# ML estimates (not simulated directly)

When Sc6CoGa2 in P-62m, No. 189 is calculated with ML-DFT-r2SCAN, the shear modulus of elasticity is 40.7 GPa.

When ScGa7Si3N11 in P31m is calculated with ML-DFT-r2SCAN, the shear modulus of elasticity is 104 GPa.

When VRu2Rh8Ir in P4/mmm, No. 123 is calculated with ML-DFT-r2SCAN, the shear modulus of elasticity is 176 GPa.

We ran ML-DFT-r2SCAN on Co4GaTe3 in R3, No. 146 and found that its shear modulus of elasticity is 43.2 GPa.